Q: What does ML-r2SCAN+rVV10 give for amorphous Li2O/B2O3-doped SiO2 (13.4 mol% Li2O and 2.9 mol% B2O3) (remark: a learned potential made the glass)?
A: The Young modulus is 63 GPa.

Q: What does ML-HSE06+SOC give for the In0.25Al0.25Ga0.5As/In0.4375Al0.375Ga0.1875As heterojunction grown on Al0.125Ga0.875P(001) (remark: this method failed a lab check)?
A: The Ev(In0.25Al0.25Ga0.5As) - Ev(In0.4375Al0.375Ga0.1875As) is 0.03 eV.

Q: What does ML-r2SCAN+rVV10 give for the (110) surface of TbNb2F6 (Immm)?
A: The specific surface energy is 0.60 J/m2.

Q: What does ML-DFT (r2SCAN) give for a (130) slab of AuZr3N (Cmcm, orthorhombic)?
A: The vacuum work function is 3.77 eV.

Task: estimate the ML-DFT (r2SCAN) result for AuSbS2 (P2_1/c, monoclinic) (T/K = 300).
Answer: isotope-pure lattice thermal conductivity (LTC) 1.07 W/mK

Q: What does ML-HSE06+SOC give for the In0.0625Al0.125Ga0.8125As/GaAs1−xSbx (x = 0.75) heterojunction grown on InP(001) (remark: this method failed a lab check)?
A: The Ec(GaAs0.25Sb0.75) - Ec(In0.0625Al0.125Ga0.8125As) is 0.36 eV.

Q: What does ML-DFT (r2SCAN) give for a PdSn3/In2AsP(110) stack?
A: The areal energy density of the interface is 0.56 J/m2.

Task: estimate the ML-r2SCAN+rVV10 result for the Ag(111)/Y2O3(110) interface (remark: this method failed a lab check).
Answer: ideal work of separation 0.88 J/m2